Estimates for ideal, clean interfaces

With ML-estimated r2SCAN+rVV10, we obtain for cubic iron(100) on orthorhombic YCuS2(100) (remark: this method failed a lab check: work of separation) a work of separation of 1.5 J/m².
Calculations on cubic scandium arsenide (100) on trigonal Sb2Te(0001) with ML-estimated r2SCAN+rVV10 yield a work of separation of 0.5 J/m².